Output of a DFT surrogate for known or invented materials.

Ga(010) on an YF₃(001) (β-YF3 type) substrate was studied in ML-r²SCAN+rVV10 (remark: this method failed a lab check), where its work of separation equals 0.48 J/m². Mo(110) on a VB(101) (CrB type) substrate was studied in ML-r²SCAN+rVV10 (remark: this method failed a lab check), where its work of separation equals 5.02 J/m². Ni(111) on a LiCl(110) (rock salt type) substrate was studied in ML-r²SCAN+rVV10 (remark: this method failed a lab check), where its work of separation equals 0.68 J/m². Within ML-r²SCAN+rVV10, Cd(0001) on a TaN(101̄0) (tungsten carbide structure) substrate (remark: this method failed a lab check) is found to have a work of separation of 0.99 J/m². Rh(111) on a W-terminated W₂B(001) (CuAl2 type) substrate was studied in ML-r²SCAN+rVV10 (remark: this method failed a lab check), where its work of separation equals 6.19 J/m². Ni(111) on a LaAlO₃(101̄4) (rhombohedral perovskite type) substrate was studied in ML-r²SCAN+rVV10 (remark: this method failed a lab check), where its work of separation equals 1.47 J/m². Within ML-r²SCAN+rVV10, Bi(0001) on a WC-terminated W₂C(110) (ζ-Fe2N type) substrate (remark: this method failed a lab check) is found to have a work of separation of 1.62 J/m². Within ML-r²SCAN+rVV10, Sr(001) on a NbSi₂(0001) (C40 type) substrate (remark: this method failed a lab check) is found to have a work of separation of 1.59 J/m². Fe(110) on a ZnTiO₃(101̄4) (ilmenite type) substrate was studied in ML-r²SCAN+rVV10 (remark: this method failed a lab check), where its work of separation equals 1.81 J/m². Within ML-r²SCAN+rVV10, Sr(111) on a Mo-terminated Mo₃Si(001) (A15 type) substrate (remark: this method failed a lab check) is found to have a work of separation of 2.03 J/m². Bi(0001) on a LaAlO₃(101̄4) (rhombohedral perovskite type) substrate was studied in ML-r²SCAN+rVV10 (remark: this method failed a lab check), where its work of separation equals 0.39 J/m². Within ML-r²SCAN+rVV10, In(101) on a Sc-terminated ScB₂(112̄1) (aluminium diboride type) substrate (remark: this method failed a lab check) is found to have a work of separation of 1.74 J/m².